Estimated by a model fitted to DFT

Calculations on the As_Hf-Mo_Hf complex in monoclinic hafnium dioxide with estimated DFT-HSE06 (remark: shallow levels aren't counted) yield an E(+2/0) - E_VBM of 3.06 eV.
With surrogate DFT-HSE06, we obtain for the Al_Si-F_C complex in 4H-carborundum (space group P63mc) (remark: shallow levels aren't counted) an E(+2/0) - E_VBM of 1.56 eV.
Calculations on the Ti_Al-Mn_i complex in 2H-aluminium nitride with ML-predicted DFT-HSE06 (remark: shallow levels aren't counted) yield an E(+4/+3) - E_VBM of 0.13 eV.
With ML-DFT-HSE06, we obtain for the Nb_Ga-Li_i complex in wurtzite gallium mononitride (remark: shallow levels aren't counted) an E(+3/+2) - E_VBM of 1.61 eV.
Calculations on the F_O-W_Zr complex in monoclinic zirconium oxide (space group P21/c) with surrogate DFT-HSE06 (remark: shallow levels aren't counted) yield an E(+1/0) - E_VBM of 4.5 eV.
Calculations on the Li_Al-C_i complex in θ-aluminium oxide with ML-predicted DFT-HSE06 (remark: shallow levels aren't counted) yield an acceptor ionization energy (0/−1) of 3.4 eV.
With ML-DFT-HSE06, we obtain for the F_O-Cu_i complex in α-quartz silicon(IV) oxide (space group P3221) (remark: shallow levels aren't counted) an E(+3/+2) - E_VBM of 0.61 eV.